non-crystalline Ge0.56Se0.17S0.27; ML-r²SCAN with HSE06's shift (remark: a learned potential made the glass; this method failed a lab check); predicted Tauc band gap 0.69 eV
Al6 Ge2 Mg21 Pd3 Y3 (P4/n, #85); ML-r2SCAN; ΔH_f -0.29 eV/atom
Ba2 K1 P5 (Cmc2_1, #36); ML-r²SCAN+rVV10; r2SCAN-BTE orientationally averaged lattice thermal conductivity at 300 K in the isotopically pure limit 1.09 W/m·K
Al3Ba on amorphous HfO2; ML-r2SCAN (remark: a learned potential made the glass); unrelaxed W_ad 1.75 J m-2
O45 Pd7 Sn2 Sr7 Te7 (P-1, #2); ML-GW (G0W0 from r²SCAN); predicted bandgap energy 3.40 eV
YNi2Mg3 (P6/mmm); ML-r2SCAN; electrical resistivity at 300 K 19.5 uOhm cm
ML MoTe2/1T-TaS2; ML-r²SCAN+rVV10; work per unit area to rigidly separate the interface 0.34 J m-2
Mg2 Se1 Te1 (Cm, #8), Li substitutional on Mg (Li_Mg); ML-r²SCAN+rVV10 with HSE06 band edges (remark: further charges may be stable); charge-state transition level (0/1-) referenced to the VBM 0.81 eV